Estimates for ideal, clean interfaces

- fcc Th (111)/tetragonal ZrS (001) interface: ML-predicted r²SCAN+rVV10 W_sep 1.57 J/m^2
- Co (0001)/bismite-type Bi₂O₃ (1̄01) stack: ML-predicted r²SCAN+rVV10 (remark: this method failed a lab check: a work of adhesion's change between two substrates) W_sep 1.16 J/m^2